compound & space group & system & method & workfunction [eV] \\
\hline
Hf7Ti3Cu11Pd6Au3 & P1 & (12-1) surface & ML-r²SCAN & 4.30 \\